Calculated results with some random noise added

Task: estimate the approximate DFT-HSE06 result for a pair made of a substitutional Sc impurity at the Al site and a substitutional Ca impurity at the Al site (Sc_{Al}–Ca_{Al}) in wurtzite aluminum nitride in P6₃mc.
Answer: binding energy (positive if they attract) (between neutral defects) -0.1 eV

Q: What does approximate DFT-HSE06 give for a pair made of a substitutional Al impurity at the Hf site and a substitutional Al impurity at the Hf site (Al_{Hf}–Al_{Hf}) in ferroelectric orthorhombic hafnium oxide (remark: the host may rearrange around Al_Hf–Al_Hf(0))?
A: The binding energy (positive if they attract) (between neutral defects) is 1.82 eV.

Q: What does approximate DFT-HSE06 give for a magnesium divacancy (V_{Mg}–V_{Mg}) in periclase (magnesium oxide) (remark: v_Mg–v_Mg(-4) may not be converged)?
A: The binding energy (positive if they attract) (v_Mg(-2) + v_Mg(-2) → v_Mg–v_Mg(-4)) is -2.08 eV.

Task: estimate the approximate DFT-HSE06 result for a pair made of a substitutional Si impurity at the Ga site and a substitutional Si impurity at the Ga site (Si_{Ga}–Si_{Ga}) in hexagonal gallium nitride.
Answer: binding energy (positive if they attract) (Si_Ga(+1) + Si_Ga(+1) → Si_Ga–Si_Ga(+2)) -0.53 eV

Task: estimate the approximate DFT-HSE06 result for a pair made of a substitutional Sn impurity at the Si site and a substitutional C impurity at the Si site (Sn_{Si}–C_{Si}) in alpha-quartz silica in P3₂21 (remark: the host may rearrange around C_Si–Sn_Si(-1)).
Answer: binding energy (positive if they attract) (C_Si(0) + Sn_Si(-1) → C_Si–Sn_Si(-1)) 0.69 eV

Q: What does approximate DFT-HSE06 give for a pair made of a H interstitial defect and a substitutional P impurity at the Si site (Hᵢ–P_{Si}) in β-silicon nitride?
A: The binding energy (positive if they attract) (P_Si(+1) + H_i(+1) → P_Si–H_i(+2)) is -0.95 eV.

Task: estimate the approximate DFT-HSE06 result for a pair made of a substitutional Zn impurity at the In site and a substitutional Ti impurity at the In site (Zn_{In}–Ti_{In}) in bixbyite indium oxide in Ia3̄.
Answer: binding energy (positive if they attract) (Ti_In(+1) + Zn_In(0) → Ti_In–Zn_In(+1)) 0.3 eV

Q: What does approximate DFT-HSE06 give for a pair made of a H interstitial defect and an O vacancy (Hᵢ–V_{O}) in baddeleyite (zirconia) (remark: the atom fills the vacancy)?
A: The binding energy (positive if they attract) (Fermi level at mid-gap) is 0.06 eV.

Task: estimate the approximate DFT-HSE06 result for a pair made of interstitial O and a H interstitial defect (Oᵢ–Hᵢ) in IGZO (InGaZnO₄) in P2/m (an ordered alloy).
Answer: binding energy (positive if they attract) (between neutral defects) 1.05 eV

Task: estimate the approximate DFT-HSE06 result for a pair made of a substitutional Zn impurity at the Ga site and a substitutional S impurity at the As site (Zn_{Ga}–S_{As}) in CuAu-type In₀.₅Ga₀.₅As (an ordered alloy).
Answer: binding energy (positive if they attract) (S_As(+1) + Zn_Ga(-1) → S_As–Zn_Ga(0)) 0.19 eV

Q: What does approximate DFT-HSE06 give for a pair made of an In vacancy and a substitutional C impurity at the P site (V_{In}–C_{P}) in zinc-blende indium phosphide in F4̄3m (remark: C_P–v_In(+3) can rearrange into a lower defect; C_P–v_In can rearrange into a lower defect; v_In(0) can rearrange into a lower defect; the host may rearrange around v_In(0); v_In can rearrange into a lower defect)?
A: The binding energy (positive if they attract) (C_P(-1) + v_In(0) + 4 h⁺ → C_P–v_In(+3)) is 2.8 eV.

Q: What does approximate DFT-HSE06 give for a pair made of a substitutional N impurity at the O site and a substitutional Ga impurity at the Ge site (N_{O}–Ga_{Ge}) in argutite (germanium dioxide)?
A: The binding energy (positive if they attract) (Fermi level at mid-gap) is -0.14 eV.